Machine-learning estimates, not calculations

[ML-predicted r2SCAN+rVV10] tetragonal Ga₂AsP(100) [zincblende (110)]/monoclinic Sr₂B₂O₅(001): W_sep = 1.19 J m-2
[ML-predicted r2SCAN+rVV10] CrSi2-type NbGe₂(101̄0)/MAX-phase Zr₂InN(101̄0): W_sep = 2.52 J m-2
[ML-predicted r2SCAN+rVV10] Fm-3m YP(100) on Fm-3m Ir2P(100): W_sep = 4.04 J m-2
[ML-predicted r2SCAN+rVV10] tetragonal CuGaS₂(101)/trigonal SrZn₂P₂(101̄1): W_sep = 0.7 J m-2
[ML-predicted r2SCAN+rVV10] cubic LaNi₂(100)/cubic TaN(100): W_sep = 2.07 J m-2
[ML-predicted r2SCAN+rVV10] body-centered cubic W(110)/cubic AlP(110) (remark: this method failed a lab check: work of separation): W_sep = 2.94 J m-2
[ML-predicted r2SCAN+rVV10] tetragonal La₂O₂Te(101)/cubic SrF₂(111): W_sep = 0.49 J m-2
[ML-predicted r2SCAN+rVV10] tetragonal Nb₄O₅(101)/hexagonal Tc(101̄0): W_sep = 2.77 J m-2
[ML-predicted r2SCAN+rVV10] cubic Cu₃NbS₄(100)/cubic YN(100): W_sep = 1.15 J m-2
[ML-predicted r2SCAN+rVV10] tetragonal SrGa₄(101)/hexagonal NbAu₂(101̄0): W_sep = 3.06 J m-2
[ML-predicted r2SCAN+rVV10] cubic VFeSb(110)/tetragonal Pb₂ZrTiO₆(100) [perovskite (110)]: W_sep = 1.97 J m-2
[ML-predicted r2SCAN+rVV10] Cmc21 Y3GaO6(110) on R3m GeTe(11-20): W_sep = 0.65 J m-2
[ML-predicted r2SCAN+rVV10] β-Ta₂N(112̄1̄)/L12 ScRh₃(111): W_sep = 4.37 J m-2
[ML-predicted r2SCAN+rVV10] orthorhombic NiGe(001)/orthorhombic Fe₃Al₂Si₄(010): W_sep = 2.93 J m-2
[ML-predicted r2SCAN+rVV10] Al(111) on a KBr(110) substrate (remark: this method failed a lab check: a work of adhesion's change between two substrates): W_sep = 0.32 J m-2
[ML-predicted r2SCAN+rVV10] Fd-3m MgRh2O4(111) on P63mc AlN(0001)A: W_sep = 4.05 J m-2
[ML-predicted r2SCAN+rVV10] trigonal Co₂AlSi₂(011̄1)/cubic LaRu₂(110): W_sep = 3.67 J m-2
[ML-predicted r2SCAN+rVV10] hexagonal Ti(0001)/cubic Cs₂PtCl₆(110) (remark: this method failed a lab check: work of separation): W_sep = 2.44 J m-2
[ML-predicted r2SCAN+rVV10] Im-3m Mo(111) on Pm-3m ScPt3(100): W_sep = 4.46 J m-2
[ML-predicted r2SCAN+rVV10] P63/mmc NiSb(10-11) on Pnma Ca3SiO(110) (remark: this method failed a lab check: work of separation): W_sep = 1.78 J m-2
[ML-predicted r2SCAN+rVV10] M-GdNbO₄(010)/rhombohedral Al₂O₃(112̄3): W_sep = 1.39 J m-2
[ML-predicted r2SCAN+rVV10] Fd-3m LaNi2(111) on R-3m MgAl2Se4(0001) (remark: this method failed a lab check: work of separation): W_sep = 0.63 J m-2
[ML-predicted r2SCAN+rVV10] TiO₂(100) [P4₂/mnm]/chalcopyrite CuInTe₂(110): W_sep = 0.49 J m-2
[ML-predicted r2SCAN+rVV10] P-6m2 MoC(10-11) on P42/mnm TiO2(100) (remark: this method failed a lab check: work of separation): W_sep = 1.67 J m-2